{"compound": "orthorhombic MoNbC", "space_group": "#43", "system": "(120)-oriented surface", "method": "ML-RPBE", "ΔE_ads(CO) at the RPBE level [eV]": -2.30}
{"compound": "Ba10Ti6GeO24", "space_group": "P3m1", "method": "ML-r2SCAN+rVV10", "bulk modulus B [GPa]": 110}